# Predictions of a model fitted to DFT

Q: What does ML-r2SCAN give for La3Al6Cu13Ag3 in P2/c?
A: The d ln M/d ln V is 1.0.

Q: What does ML-r2SCAN give for Co2Y2Si2C in #183?
A: The d ln M/d ln V is 5.5.

Q: What does ML-r2SCAN give for PdCrGe in #189?
A: The d ln M/d ln V is 0.5.

Q: What does ML-r²SCAN+U give for Co6VAl20Mg3O41 in #5?
A: The d ln M/d ln V is 0.0.

Task: estimate the ML-r²SCAN+U result for MoMn3Ce4O16 in #38.
Answer: d ln M/d ln V 0.4

Task: estimate the ML-r2SCAN result for V3Ca2N6 in #193.
Answer: d ln M/d ln V 3.0

Q: What does ML-r2SCAN give for Ga5Co4V in #123?
A: The d ln M/d ln V is 3.3.

Q: What does ML-r2SCAN give for GdHfO5 in P21/c?
A: The d ln M/d ln V is 0.1.

Q: What does ML-r²SCAN+rVV10 give for NiCl8H12O6 in #165?
A: The d ln M/d ln V is 0.0.

Q: What does ML-r2SCAN give for CoSc2Ge2 in #12?
A: The d ln M/d ln V is 2.9.

Task: estimate the ML-r2SCAN result for Ca16Cu3Ge4Pt in #19.
Answer: d ln M/d ln V 0.5

Task: estimate the ML-r²SCAN+U result for CoCd4Ca2O8 in #169.
Answer: d ln M/d ln V 0.3

Task: estimate the ML-r2SCAN result for In4RhCoCa2 in #38.
Answer: d ln M/d ln V 1.3

Q: What does ML-r²SCAN+U give for Co10Ca3Te4P8Cl2O40 in #129?
A: The d ln M/d ln V is 0.0.

Task: estimate the ML-r2SCAN result for SnRuMn2 in #119.
Answer: d ln M/d ln V 0.7

Q: What does ML-r2SCAN give for Ge5Rh4Ir in #123?
A: The d ln M/d ln V is 2.4.